Surrogate-model predictions

{"formula": "FeNi3(100)/CaZn2As2(0001)", "xc": "surrogate r2SCAN+rVV10", "remark": "this method failed a lab check: work of separation", "W_sep [J/m^2]": 2.37}
{"formula": "Pnma TiSi(110) on P21/c TaON(100)", "xc": "surrogate r2SCAN+rVV10", "remark": "this method failed a lab check: work of separation", "W_sep [J/m^2]": 1.62}
{"formula": "Cu2GeTe3(010)/KCl(100)", "xc": "surrogate r2SCAN+rVV10", "remark": "this method failed a lab check: work of separation", "W_sep [J/m^2]": 0.2}
{"formula": "YH2(111)/SrCl2(111)", "xc": "surrogate r2SCAN+rVV10", "remark": "this method failed a lab check: work of separation", "W_sep [J/m^2]": 0.22}
{"formula": "Bi(01-12)/Zn3Mo2O9(001)", "xc": "surrogate r2SCAN+rVV10", "remark": "this method failed a lab check: work of separation", "W_sep [J/m^2]": 0.27}
{"formula": "Pnma SrRuO3(010) on Pm-3m TlCl(110)", "xc": "surrogate r2SCAN+rVV10", "remark": "this method failed a lab check: work of separation", "W_sep [J/m^2]": 0.72}
{"formula": "Bi2OS2(001)/NaBr(100)", "xc": "surrogate r2SCAN+rVV10", "W_sep [J/m^2]": 0.26}
{"formula": "La(111) on KTaO3(110) (cubic perovskite structure)", "xc": "surrogate r2SCAN+rVV10", "remark": "this method failed a lab check: a work of adhesion's change between two substrates", "W_sep [J/m^2]": 1.82}